Rough figures, taken from calculations and perturbed at random

## baddeleyite-type HfO2, Al_Hf substitution paired with a vacancy on the oxygen site
approximate HSE06 results
binding energy of the pair in charge state +1: 1 eV

## α-quartz SiO2, single H interstitial adjacent to an extra F atom between lattice sites
approximate HSE06 results
remark: F_i can rearrange into a lower defect
energy lowering upon pairing, F_i(-1) + H_i(+1) → F_i–H_i(0): 2.42 eV

## diamond cubic Si in Fd-3m, 1NN complex of substitutional S on the Si site with As on the Si sublattice
approximate HSE06 results
binding energy at E_F = the conduction band's bottom: 1.27 eV

## beta-Si3N4, Hf occupying one Si site adjacent to one Mg atom in place of a host Si atom
approximate HSE06 results
binding energy (positive if they attract) (between neutral defects): 0.7 eV